Q: What does ML-r2SCAN give for TbFeO<sub>3</sub> (Pnma)?
A: The vibrational free energy at 298 K is 33 meV/atom.

Q: What does ML-r2SCAN give for Ni<sub>6</sub>Al<sub>5</sub>Zn (Aem2)?
A: The vibrational free energy at 298 K is 5 meV/atom.

Task: estimate the ML-r2SCAN+rVV10 result for CuCrZrSe<sub>4</sub> (Imma).
Answer: vibrational free energy at 298 K -28 meV/atom

Task: estimate the ML-r2SCAN result for NaBS<sub>2</sub> (R3c).
Answer: vibrational free energy at 298 K 14 meV/atom

Task: estimate the ML-r2SCAN+rVV10 result for Ba<sub>3</sub>Tl<sub>2</sub>P<sub>4</sub> (P1).
Answer: vibrational free energy at 298 K -47 meV/atom

Task: estimate the ML-r2SCAN result for CaTaF<sub>7</sub> (P2<sub>1</sub>/m).
Answer: vibrational free energy at 298 K 21 meV/atom

Q: What does ML-r2SCAN+U give for Mn<sub>4</sub>In<sub>2</sub>Ga<sub>2</sub>Se<sub>7</sub>O<sub>7</sub> (P4mm)?
A: The vibrational free energy at 298 K is 3 meV/atom.

Task: estimate the ML-r2SCAN result for Ba<sub>3</sub>InCoZrO<sub>9</sub> (P6<sub>3</sub>mc).
Answer: vibrational free energy at 298 K 17 meV/atom

Q: What does ML-r2SCAN give for LiRaGaF<sub>6</sub> (P-31c)?
A: The vibrational free energy at 298 K is 8 meV/atom.

Q: What does ML-r2SCAN give for Ba5YMgV2Ga6 (Cm, monoclinic)?
A: The vibrational free energy at 298 K is -52 meV/atom.

Q: What does ML-r2SCAN give for GdGaOS<sub>2</sub> (Pbcm)?
A: The vibrational free energy at 298 K is 5 meV/atom.

Task: estimate the ML-r2SCAN result for NiTe (P6<sub>3</sub>/mmc).
Answer: vibrational free energy at 298 K -42 meV/atom

Q: What does ML-r2SCAN+rVV10 give for C8H17NSSi (P-1, triclinic)?
A: The vibrational free energy at 298 K is 191 meV/atom.

Task: estimate the ML-r2SCAN+U result for BiFeGeO<sub>4</sub> (Imma).
Answer: vibrational free energy at 298 K 20 meV/atom

Task: estimate the ML-r2SCAN result for P<sub>2</sub>MgSe<sub>2</sub> (R-3m).
Answer: vibrational free energy at 298 K -10 meV/atom

Q: What does ML-r2SCAN+rVV10 give for PtNF (P-1)?
A: The vibrational free energy at 298 K is 38 meV/atom.

Q: What does ML-r2SCAN give for Mg<sub>4</sub>Pd<sub>3</sub>Cu (R-3m)?
A: The vibrational free energy at 298 K is -20 meV/atom.

Task: estimate the ML-r2SCAN result for SrMnGe (P4/nmm).
Answer: vibrational free energy at 298 K -34 meV/atom

Task: estimate the ML-r2SCAN result for NaTaWO6 (Imma).
Answer: vibrational free energy at 298 K 34 meV/atom

Q: What does ML-r2SCAN give for Co<sub>7</sub>Cu<sub>2</sub>Rh<sub>14</sub>Au<sub>8</sub> (C2/m)?
A: The vibrational free energy at 298 K is -30 meV/atom.

Q: What does ML-r2SCAN+rVV10 give for Rb<sub>4</sub>Ta<sub>2</sub>S<sub>11</sub> (I-42m)?
A: The vibrational free energy at 298 K is -24 meV/atom.

Task: estimate the ML-r2SCAN result for NbRh (Pmma).
Answer: vibrational free energy at 298 K -24 meV/atom

Q: What does ML-r2SCAN give for Cu<sub>4</sub>MnSi<sub>2</sub>Se<sub>7</sub> (C2)?
A: The vibrational free energy at 298 K is -25 meV/atom.

Task: estimate the ML-r2SCAN result for Y<sub>2</sub>Ge<sub>4</sub>CN<sub>6</sub> (P2<sub>1</sub>/c).
Answer: vibrational free energy at 298 K 51 meV/atom